Estimated by a model fitted to DFT

{"formula": "V3S(110) on WC(10-10)", "xc": "estimated r²SCAN+rVV10", "work of separation W_sep [J m-2]": 4.27}
{"formula": "FeSn(0001) on Au(111)", "xc": "estimated r²SCAN+rVV10", "work of separation W_sep [J m-2]": 2.51}
{"formula": "I4/mmm Y2BiO2(001) on Fm-3m Co(111)", "xc": "estimated r²SCAN+rVV10", "work of separation W_sep [J m-2]": 2.73}
{"formula": "Cr(110) on GaSb(111)B", "xc": "estimated r²SCAN+rVV10", "remark": "this method failed a lab check: work of separation", "work of separation W_sep [J m-2]": 2.31}
{"formula": "InBi(001) on cubic PbTiO3(100)", "xc": "estimated r²SCAN+rVV10", "remark": "this method failed a lab check: work of separation", "work of separation W_sep [J m-2]": 0.43}
{"formula": "Sb(0001) on BaNbO3(111)", "xc": "estimated r²SCAN+rVV10", "work of separation W_sep [J m-2]": 1.46}
{"formula": "V3Sn(111) on Zr5Te6(10-10)", "xc": "estimated r²SCAN+rVV10", "work of separation W_sep [J m-2]": 2.53}
{"formula": "Nb(111) on MgPd(110)", "xc": "estimated r²SCAN+rVV10", "work of separation W_sep [J m-2]": 2.81}